Machine-learning estimates for materials that may not exist.

When the (001) surface of C9H14N4O (space group P-1) is calculated with ML-r2SCAN, the IP is 5.2 eV.
When Os(0001) on ZnAl2O4(001) (spinel structure) is calculated with ML-r2SCAN+rVV10 (remark: this method failed a lab check), the work of separation is 1.1 J m-2.